Estimates, from a fitted model

Columns: ML-estimated static dielectric constant; ML-estimated enthalpy of formation ΔH_f [eV/atom]; ML-estimated bulk modulus [gigapascals]; ML-estimated Debye temperature [K]
RbH3O2 [P2_1/c] = 6.5, -1.31, 20, 268
Sc3NdSr4O10 [Cm] = 18.6, -3.56, 120, 454
Li6SbBrO5 = 8.7, -2.08, 67, 480
SrSnTeS6 = 13.5, -0.72, 34, 225
Y2NbRhO7 = 18.8, -2.98, 170, 476
FeCa3N2O [P4/mmm] = 17.0, -1.55, 90, 451
Ca0.58Sr0.42MnO3 = 37.1, -2.56, 170, 583
Sr3Sb2 = 17.2, -1.14, 35, 198
Ba3InB3O9 [R-3] = 10.4, -2.92, 80, 368
Ag2Mn3FeO8 = 14.3, -1.55, 150, 377
VLiBaO4 = 10.7, -2.85, 58, 352
NdLaS3 = 20.6, -2.41, 76, 288
AsW3F21 = 5.9, -2.53, 13, 181
Pd2Y6Sr2O15 = 16.6, -3.06, 150, 453
Ba4GdEr4NbO14 = 24.1, -3.57, 130, 379
WZnN2 = 21.2, -0.47, 270, 467
LiNdO2 = 22.2, -3.11, 110, 416
K2MnS2O8 = 7.0, -2.02, 42, 363
Ta7Nd2Ca6PO29 = 27.9, -3.32, 140, 425
Fe0.51Cu0.49Sc2O4 = 15.3, -3.12, 170, 549
Na2SrSe2O8 = 8.8, -1.74, 43, 333
V4GdHO12 = 11.2, -2.52, 76, 370
CaNdInO4 = 18.3, -2.99, 130, 432
Ba3CaNb2S9 = 34.8, -1.81, 54, 269